Compound  Space group  Method  Result
Ga₃Nb₁₂SbO₃₆  Cm, No. 8  ML-PBEsol+U  high-frequency dielectric constant 5.5
MgZnBeO3  P6322  ML-r2SCAN  high-frequency dielectric constant 3.4
Na₃Fe₃TiO₈  P2/m, No. 10  ML-HSE06, on the structure from r²SCAN+U  high-frequency dielectric constant 4.2
TmBiO₃  Pnma, No. 62  ML-HSE06  high-frequency dielectric constant 5.0
Na₄ZrCu₂PbS₄O₅  P1, No. 1  ML-r2SCAN  high-frequency dielectric constant 6.3
SmBiSe₃  R3̄c, No. 167  ML-HSE06  high-frequency dielectric constant 10
EuLuCuS₃  Cmcm, No. 63  ML-HSE06  high-frequency dielectric constant 6.3
CaSnF₆  R3̄, No. 148  ML-r2SCAN  high-frequency dielectric constant ε∞ (r2SCAN) 2.0
Ga2SeS2  P-3m1  ML-HSE06  high-frequency dielectric constant 5.9
LiCN₂H  Pbcm, No. 57  ML-r2SCAN  high-frequency dielectric constant 2.7
IrAs₃O₉  P1̄, No. 2  ML-r2SCAN  high-frequency dielectric constant ε∞ (r2SCAN) 3.8
K2NiF4-type Rb₂CdCl₄  -  ML-HSE06  high-frequency dielectric constant 2.6